Properties predicted by machine learning (not first-principles results):

1. monoclinic BaHfV₂O₈ in C2/m, Ba_Hf + Hf_Ba antisite pair, charge: 0: ML-r2SCAN energy to exchange two nearby atoms 4.4 eV
2. NbNiSi in Pnma, Nb and Ni on each other's sites, charge: 0: ML-r2SCAN energy to exchange two nearby atoms 2.4 eV
3. cubic Pt₃Cr in Pm3̄m, Cr_Pt + Pt_Cr antisite pair, charge: 0: ML-r2SCAN energy to exchange two nearby atoms 0.7 eV
4. tetragonal LaSc₂ in I4/mmm, La_Sc + Sc_La antisite pair, charge: 0: ML-r2SCAN energy to exchange two nearby atoms 0.5 eV
5. cubic AgCuRhY in F4̄3m, Cu_Y + Y_Cu antisite pair, charge: 0: ML-r2SCAN energy to exchange two nearby atoms 1.1 eV
6. monoclinic Ba₄La₃Si₇ in C2/m, Si_Ba + Ba_Si antisite pair, charge: 0: ML-r2SCAN energy to exchange two nearby atoms 3.4 eV
7. BaTa2(P2O7)3 in P21/c, Ta and Ba on each other's sites, charge: 0: ML-r2SCAN energy to exchange two nearby atoms 6.0 eV
8. orthorhombic HfCa₂O₄ in Pbam, Ca_Hf + Hf_Ca antisite pair, charge: 0: ML-r2SCAN energy to exchange two nearby atoms 1.4 eV
9. NbNiB2 in Pnma, Ni and B on each other's sites, charge: 0: ML-r2SCAN energy to exchange two nearby atoms 2.3 eV
10. monoclinic C₄H₆HgN₈S₂ in P2₁/c, H_Hg + Hg_H antisite pair, charge: 0: ML-r2SCAN energy to exchange two nearby atoms 1.0 eV
11. orthorhombic Hg₈Ni₈Th₇La in Cmmm, Th_Hg + Hg_Th antisite pair, charge: 0: ML-r2SCAN energy to exchange two nearby atoms 1.5 eV
12. cubic Sc₄MnB₄RuRh₁₀ in Fm3̄m, Ru_Sc + Sc_Ru antisite pair, charge: 0: ML-r2SCAN energy to exchange two nearby atoms 1.9 eV
13. monoclinic Zn₂BaSi₂AsP₁₃ in C2, Si_Zn + Zn_Si antisite pair, charge: 0: ML-r2SCAN+rVV10 energy to exchange two nearby atoms 1.0 eV
14. tetragonal PtGa in P4/nmm, Pt_Ga + Ga_Pt antisite pair, charge: 0: ML-r2SCAN+rVV10 energy to exchange two nearby atoms 2.0 eV
15. orthorhombic RuPb₂O₄ in Pbca, Pb_Ru + Ru_Pb antisite pair, charge: 0: ML-r2SCAN energy to exchange two nearby atoms 2.6 eV
16. tetragonal TiHf₃Si₄ in P4/mmm, Ti_Si + Si_Ti antisite pair, charge: 0: ML-r2SCAN energy to exchange two nearby atoms 2.6 eV
17. MoSiO5 in P4/n, Si and Mo on each other's sites, charge: 0: ML-r2SCAN energy to exchange two nearby atoms 3.0 eV
18. Ge1 Mn2 O5 Y1 in P4/nmm, Mn/Y site exchange, charge: 0: ML-r2SCAN+U energy to exchange two nearby atoms 1.6 eV
19. CrRh5P in P4/mmm, P and Rh on each other's sites, charge: 0: ML-r2SCAN energy to exchange two nearby atoms 2.1 eV
20. rhombohedral RhMgH₆ in R3̄, Mg_Rh + Rh_Mg antisite pair, charge: 0: ML-r2SCAN energy to exchange two nearby atoms 2.2 eV
21. hexagonal Ru₂LaSr₃O₉ in P6₃/mmc, Sr_La + La_Sr antisite pair, charge: 0: ML-r2SCAN energy to exchange two nearby atoms 0.8 eV
22. monoclinic AuSi₃₁ in Cm, Si_Au + Au_Si antisite pair, charge: 0: ML-r2SCAN energy to exchange two nearby atoms 0.8 eV
23. orthorhombic PtV in Pmma, V–Pt antisite pair, charge: 0: ML-r2SCAN energy to exchange two nearby atoms 1.5 eV
24. rhombohedral SnHfNi₂O₆ in R3, Ni_Hf + Hf_Ni antisite pair, charge: 0: ML-r2SCAN+U energy to exchange two nearby atoms 1.3 eV